compound & space group & method & reflectance (633 nm) [%] \\
\hline
monoclinic Ce$_{5}$Cu$_{3}$Ag$_{2}$S$_{20}$ & P2$_{1}$/m, no. 11 & ML-r2SCAN+rVV10 & 29.4 \\
Mn4Al2V6Ga5Ru9 & F222 & ML-r2SCAN & 58.1 \\
hexagonal LaPd$_{2}$Al$_{3}$ & P6/mmm, no. 191 & ML-r2SCAN & 52.8 \\
monoclinic Y$_{3}$Ga$_{4}$Zn$_{2}$ & C2/m, no. 12 & ML-r2SCAN & 48.8 \\
orthorhombic CaMn$_{11}$Pt & Pmmm, no. 47 & ML-r2SCAN & 50.7 \\
YAuSn2Ga & Immm & ML-r2SCAN & 66.3 \\
orthorhombic La$_{3}$Cu$_{4}$Sb$_{4}$ & Immm, no. 71 & ML-r2SCAN & 46.7 \\
orthorhombic CuSbSe$_{3}$ & Cmc2$_{1}$, no. 36 & ML-r2SCAN+rVV10 & 33.4 \\